{"formula": "tetragonal YHf3V2Rh14", "sg": "P4/mmm", "xc": "ML-GGA-PBEsol", "ρ(300 K) [uOhm cm]": 13.6}
{"formula": "Si0.72La0.28OxNy glass (N/(N+O) = 0.21)", "xc": "ML-r2SCAN+rVV10", "remark": "a learned potential made the glass", "modulus of elasticity in tension [GPa]": 91}
{"formula": "SrS(100)/cubic CsPbBr3(100)", "xc": "ML-r2SCAN+rVV10 with HSE06 band edges", "barrier height for holes going from SrS to CsPbBr3 [eV]": -0.90}
{"formula": "rhombohedral La2VFe", "sg": "R3m", "xc": "ML-r²SCAN", "predicted band gap [eV]": 0.00}